| compound | space group | system | method | remark | result |
|---|---|---|---|---|---|
| As2S7 | #44 | - | ML-r2SCAN | - | ion-clamped dielectric constant (r²SCAN) 5.34 |
| barium metaniobate (BaNb2O6) | #55 | Ti_Nb center, in the growth regime where the defect forms most readily | ML-r2SCAN with HSE06 band edges | further charges may be stable | E_form (E_F at midgap) -0.02 eV |
| Ti4Cu2Bi3Sb3 | #31 | - | ML-r2SCAN+D4 | - | bulk modulus 88 GPa |
| Gd2O2(SeO4) | #189 | oxygen vacancy diffusion, ion charge: 2, path: the easiest | ML-HSE06 on a learned potential's paths | - | migration barrier 0.51 eV |
| Y3In5S12 | #2 | - | ML-r2SCAN+rVV10 | without LO-TO splitting | highest Γ-point phonon frequency 356 cm-1 |
| amorphous Si18.3Al9.9La6.6Zr1.8O60.2N3.2 | - | - | an ML model of a learned potential | - | volumetric mass density 3.41 g cm⁻³ |
| K4NaCe3S8 | #166 | - | ML-r2SCAN+rVV10 | - | plasma energy ħω_p 0.27 eV |
| Ba8FeSi8Rh7 | Imm2 | - | ML-r2SCAN | - | rigidity modulus 21.9 GPa |
| lanthanum niobate (010) [C2/c]/KErS2 (0001) [R-3m] heterojunction | - | - | ML-r2SCAN+rVV10 with HSE06 band edges | 4f levels left out | barrier height for holes going from LaNbO4 to KErS2 -4.57 eV |
| amorphous La22.6Zr12.6Si1.9O62.9 | - | - | ML-r2SCAN with HSE06's shift | a learned potential made the glass; this method failed a lab check | estimated E_g (Tauc) 5.22 eV |
| PdZr2Ti | #123 | (100) surface plane | ML-r2SCAN | - | work function 3.58 eV |
| LiZnTiWO6 | #146 | V_Li[0] center, Li-rich conditions | ML-r2SCAN | - | defect formation energy 2.02 eV |
| W2Pd3Pt4 | #12 | (11-1) surface plane | ML-r2SCAN | - | work function 4.95 eV |
| Ti2In5/AlGaN2 (000-1) | - | - | ML-r2SCAN with HSE06 band edges | this method failed a lab check | n-type SBH 1.77 eV |
| P42/mnm SnO2(110) on R-3m Sb2Te3(0001) | - | - | ML-r2SCAN+rVV10 | this method failed a lab check | work of separation 0.41 J/m^2 |
| K4TlI5 | #71 | - | ML-HSE06 | - | estimated electronic band gap 4.00 eV |
| La4MgNbNi4Pt2 | #216 | - | ML-r2SCAN | - | estimated electronic band gap 0.00 eV |
| YbHg (110) [Pm-3m] on top of lanthanum hafnate (110) [Fd-3m] | - | - | ML-r2SCAN+rVV10 | this method failed a lab check | work of separation 1.03 J/m^2 |
| Ni3VO5 | P2/m | - | ML-HSE06 | - | optical dielectric constant 5.35 |
| nickel ditelluride (0001) [P-3m1]/Ba2ZnSb2 (010) [Ibam] Schottky contact | - | - | ML-r2SCAN+rVV10 with HSE06 band edges | this method failed a lab check | n-type SBH 0.51 eV |
| ScGaHfO5 | #12 | hafnium vacancy diffusion, ion charge: 2, path: the easiest | ML-r2SCAN on a learned potential's paths | - | migration barrier 2.55 eV |
| hafnium nitride (100)/1L tin diselenide contact | - | - | ML-r2SCAN+rVV10 | - | unrelaxed work of adhesion 2.98 J/m^2 |
| Si3Ir2S3 | #1 | - | ML-r2SCAN | - | lattice contribution to the thermal conductivity at 300 K (directional average, single isotope per element, r2SCAN + BTE) 23.7 W m⁻¹ K⁻¹ |
| Ba3Sm2Dy4Se12 | #62 | - | ML-r2SCAN+rVV10 | - | m_e* 0.54 m0 |
| Ca2[Al3O3(OH)6](OH)·3H2O | P-1 | - | ML-r2SCAN | - | m_e* 0.50 m0 |
| K2Rb4Zr3As6 | #132 | (102) surface plane | ML-r2SCAN+rVV10 | - | specific surface energy 0.52 J/m^2 |
| Ga3Mo(NO2)4(NO3)16 | #82 | - | ML-HSE06 | - | estimated electronic band gap 1.91 eV |
| PbSe2 | I41/amd | - | ML-r2SCAN | without LO-TO splitting | highest Γ-point phonon frequency 214 cm-1 |
| Zr4Nb9Cr15N8 | #156 | - | ML-r2SCAN | - | plasma energy ħω_p 1.75 eV |
| molybdenum (110) [Im-3m] on top of lutetium niobate (010) [C2/c] | - | - | ML-r2SCAN+rVV10 | this method failed a lab check | work of separation 1.56 J/m^2 |
| lead metastannate/lanthanum scandate, (001) orientation, at the in-plane lattice constant of YInO3 | - | - | an ML model of a dielectric-dependent hybrid + SOC | this method failed a lab check | barrier height for holes going from PbSnO3 to LaScO3 0.53 eV |
| Rb2KFeF6 | Fm-3m | (110) surface | ML-r2SCAN | - | ionization potential (IP) 6.14 eV |